Estimated by a model fitted to DFT

1. c-In2O3, As replacing In paired with Co in an interstitial position: ML-estimated HSE06 hybrid DFT binding energy (positive if they attract) (As_In(0) + Co_i(+1) → As_In–Co_i(+1)) 0.72 eV
2. wurtzite ZnO (space group P63mc), interstitial C next to interstitial Li: estimated HSE06 hybrid DFT binding energy (positive if they attract) (C_i(0) + Li_i(+1) → C_i–Li_i(+1)) 0.42 eV
3. C (space group Fd-3m, no. 227), substitutional Mg impurity paired with vanadium in an interstitial position: ML-HSE06 hybrid DFT binding energy (positive if they attract) (Mg_C(0) + vanadium_i(+1) → Mg_C–vanadium_i(+1)) 4.96 eV
4. InGaZnO4 (space group P2/m, no. 10), Fe replacing Ga paired with antisite Zn on the Ga sublattice, compositionally ordered alloy: estimated HSE06 hybrid DFT (remark: shallow levels aren't counted) transition level below conduction band (+1/0) 2.63 eV
5. 4H-SiC, migration of the Sc_Si–V_Si pair, q=-1: estimated r2SCAN meta-GGA migration barrier 4.15 eV
6. h-BN (space group P6_3/mmc, no. 194), Al replacing B paired with Re replacing B: surrogate HSE06 hybrid DFT (remark: shallow levels aren't counted) transition level above valence band (+2/+1) 1.91 eV
7. HfZrO4 (space group Pc, no. 7), In replacing Zr paired with Ta replacing Hf, compositionally ordered alloy: ML-predicted HSE06 hybrid DFT binding energy (positive if they attract) (In_Zr(-1) + Ta_Hf(0) → In_Zr–Ta_Hf(-1)) 0.09 eV
8. bixbyite Y2O3, interstitial N diffusion, q=+1: surrogate HSE06 hybrid DFT migration barrier 1.98 eV
9. molybdenite (MoS2) (space group P6_3/mmc, no. 194), Cl replacing S paired with Cu replacing Mo: estimated HSE06 hybrid DFT binding energy (positive if they attract) (Cl_S(0) + Cu_Mo(-2) → Cl_S–Cu_Mo(-2)) 1.62 eV
10. ZnTe, migration of the Si_Zn–V_Zn pair, q=0: estimated r2SCAN meta-GGA migration barrier 1.86 eV
11. zinc-blende SiGe, Co replacing Si paired with H in an interstitial position, compositionally ordered alloy: ML-HSE06 hybrid DFT binding energy (positive if they attract) (Fermi level at mid-gap) 0.9 eV
12. diamond cubic Si (space group Fd-3m), As on Si's site next to interstitial Co: ML-HSE06 hybrid DFT binding energy (positive if they attract) (Fermi level at the conduction band's bottom) 0.22 eV
13. zinc-blende BAs, migration of the Zr_B–V_B pair, q=-1: ML-predicted r2SCAN meta-GGA migration barrier 3.63 eV
14. orthorhombic Si2N2O, interstitial Co diffusion, q=+3: ML-estimated HSE06 hybrid DFT migration barrier 0.62 eV
15. GaP, K replacing Ga paired with a P vacancy: surrogate HSE06 hybrid DFT (remark: shallow levels aren't counted) transition level above valence band (+1/-1) 0.89 eV
16. MgO (space group Fm-3m), interstitial Mn next to interstitial Na: ML-HSE06 hybrid DFT (remark: shallow levels aren't counted) transition level above valence band (+3/+2) 2.68 eV
17. monoclinic ZrO2 (space group P21/c), interstitial Be next to interstitial K: estimated HSE06 hybrid DFT (remark: shallow levels aren't counted) transition level above valence band (+3/+1) 4.06 eV
18. β-Ga2O3 (space group C2/m, no. 12), C replacing O paired with Fe replacing Ga: ML-estimated HSE06 hybrid DFT (remark: shallow levels aren't counted) transition level above valence band (+4/+3) 1.66 eV
19. rutile TiO2 (space group P42/mnm), Cl on O's site next to N on O's site: surrogate HSE06 hybrid DFT (remark: shallow levels aren't counted) transition level above valence band (+5/0) 1.56 eV
20. monoclinic HfO2 (space group P2_1/c, no. 14), Li replacing Hf paired with P replacing Hf: surrogate HSE06 hybrid DFT (remark: shallow levels aren't counted) transition level above valence band (+2/+1) 0.52 eV
21. garnet Y3Al5O12, interstitial As diffusion, q=+3: ML-r2SCAN meta-GGA migration barrier 1.3 eV
22. bulk 2H-WS2, interstitial Pd diffusion, q=0: estimated r2SCAN meta-GGA migration barrier 0.95 eV
23. A-type La2O3, P replacing La paired with Sr replacing La: surrogate HSE06 hybrid DFT binding energy (positive if they attract) (P_La(-3) + Sr_La(-1) → P_La–Sr_La(-4)) -0.2 eV
24. alpha-quartz SiO2 (space group P3221), P on Si's site next to Y on Si's site: ML-predicted HSE06 hybrid DFT (remark: shallow levels aren't counted) transition level above valence band (0/-2) 6.66 eV